ML-r2SCAN+rVV10 with HSE06 band edges predicts that Ga(010)/GaTe monolayer (remark: this method failed a lab check) has an electron injection barrier of 0.7 eV.
ML-r2SCAN+rVV10 with HSE06 band edges predicts that monolayer α-In2Se3 (octahedral In down) on AuAl2(111) (remark: this method failed a lab check) has an electron injection barrier of -0.4 eV.
ML-r2SCAN+rVV10 with HSE06 band edges predicts that monolayer ZrNCl on Sn(100) (remark: this method failed a lab check) has an electron injection barrier of 0.2 eV.
ML-r2SCAN+rVV10 with HSE06 band edges predicts that Bi(0001)/α-In$_2$Se$_3$ monolayer (octahedral In down) (remark: this method failed a lab check) has an electron injection barrier of -0.4 eV.